Surrogate-model predictions

Task: estimate the estimated r2SCAN result for vacancy-mediated Ru diffusion in SiC in F-43m (3C, on Si's site, paired with a vacancy of Si, charge +4).
Answer: migration barrier 5.75 eV

Q: What does ML-predicted HSE06 give for Sn hopping via vacancies in ZnSe in F-43m (zinc-blende, on Zn's site, paired with a vacancy of Zn, charge 0)?
A: The migration barrier is 1.66 eV.

Task: estimate the estimated r2SCAN result for Ga_C–V_C pair in TiC (rock-salt).
Answer: rate-limiting migration barrier 4.88 eV

Q: What does estimated r2SCAN give for the 0 state of vacancy-assisted Te on O sites (with V_O) in Ga2O3 in C2/m (β-phase)?
A: The migration barrier is 3.82 eV.

Q: What does estimated r2SCAN give for Ni atom at an interstitial site in charge state +1 in HfO2 (polar orthorhombic)?
A: The activation energy for migration is 1.67 eV.

Task: estimate the surrogate r2SCAN result for Sn in interstitial configuration, q = +2 in CaF2 in Fm-3m (fluorite-type).
Answer: migration energy 1.85 eV

Task: estimate the surrogate HSE06 result for Cd-site Zr with an adjacent Cd vacancy, q = 0 in CdTe (zinc-blende).
Answer: diffusion barrier 1.42 eV

Q: What does ML-predicted HSE06 give for the Te_O–V_O complex [0] in SnO (tetragonal)?
A: The long-range migration barrier is 2.4 eV.